ML-r²SCAN with HSE06 band edges predicts that the ErGa$_{3}$/4H-SiC(000$\bar{1}$) interface (remark: this method failed a lab check; 4f levels left out) has an n-type SBH of 2.3 eV.